Estimates, from a fitted model

Columns: ML-estimated Debye θ [K]; ML-estimated enthalpy of formation [eV/atom]
NaTi5CoH3N8O2 is 520, -1.33
Li50Ti35Hf15 is 290, 0.02
GdBIr4 is 290, -0.57
TiNdCo11 is 370, -0.12
VNi2Mo is 430, -0.12
Sr2CuTe0.34W0.66O6 [I4/m] is 380, -2.39
Pb0.2Sn0.8Se0.3Te0.7 is 190, -0.35
Ba0.92Ni4Sb5Sn7 is 260, -0.32
Ag0.92Zn0.08F is 190, -1.21
LiTm2CoAsP2 is 310, -1.17
CaZnAsF is 350, -2.00
ErW2Al4 is 390, -0.29
BaNi2Al9 is 430, -0.38
Hf3Nb2Al3 is 320, -0.37
YSe3 [Cmcm] is 220, -1.36
CePRh is 270, -1.37
Ce0.6Gd0.4 is 140, -0.08
Sr2YTeO6 [P2_1/c] is 470, -2.87
K6Sn2.3Si0.7As5 [Pmmn] is 180, -0.50
NbAlIr2 is 330, -0.73
Ti2Mg0.51In0.49C is 540, -0.67
PrNi4B4 is 510, -0.43
EuTeSi is 220, -1.12
DyPtTe is 210, -1.23
LuPdP is 280, -1.31
Ba2Ta2Ti7Fe4O25 is 480, -2.93
Co3Ga4GdLa is 310, -0.49
RhCuGe is 330, -0.36
Ba2Pb2Ni(SO)2 is 200, -1.58
NbTlFe2O6 is 360, -1.99
BaFe5P3 is 410, -0.59
Rh1.08Sb0.8Ge0.2 is 290, -0.52